Estimated by a model fitted to DFT

{"formula": "ferroelectric orthorhombic HfO2", "case": "Fe-La pair (Fe_Hf–La_Hf)", "xc": "surrogate HSE06", "remark": "shallow levels aren't counted", "transition level above valence band (+2/+1) [eV]": 0.38}